1. AuSc11N12 [R32], (01-12) surface: ML-r2SCAN E$_{surf}$ 1.3 J/m²
2. Y-In-Pt compound Y$_{6}$InPt [P4/mmm]: ML-r2SCAN E$_{form}$ -0.5 eV per atom
3. (100) LiCdPS$_{4}$ surface [Pna2$_{1}$]: ML-r2SCAN E$_{surf}$ 0.3 J/m²
4. Li$_{2}$PaS$_{3}$ (lithium protactinium sulfide) [C2/m]: ML-r²SCAN and r²SCAN+rVV10 ε(0) 19
5. amorphous Sb33Te51Se16: ML-r²SCAN with HSE06's shift (remark: a learned potential made the glass; this method failed a lab check) predicted E$_{Tauc}$ 0.7 eV
6. BaMg$_{2}$Si$_{4}$Ni$_{2}$P$_{18}$ [P1], Ni vacancy: ML-HSE06 (remark: further charges may be stable) trap level E$_{t}$ − E$_{v}$ (+/0) 0.4 eV
7. Ra$_{2}$SiSb$_{4}$ [I-42d], neutral Ra vacancy, Ra-rich chemical potentials: ML-r2SCAN formation energy E$_{f}$ 4.1 eV
8. BaNiS$_{2}$ (barium nickel sulfide) [Cmcm], (110) facet: ML-RPBE DFT-RPBE adsorption energy E$_{ads}$ of H 0.3 eV
9. Y3NbB7 [Cmcm]: ML-r2SCAN ω$_{p}$ 2.3 eV
10. (10-11) Cr$_{7}$SiBiS$_{10}$ surface [R-3]: ML-RPBE DFT-RPBE CO adsorption energy -0.9 eV
11. crystalline magnesium gate on amorphous alumina: ML-r2SCAN (remark: a learned potential made the glass) ideal work of separation with unrelaxed surfaces 1.8 J/m²
12. Co2As2O5 [P-1]: ML-r²SCAN+U m$_{h}$ 8 m_e